Task: estimate the ML-r²SCAN result for Pd8AlSb2 (C2/m, #12).
Answer: bulk elastic modulus 148 GPa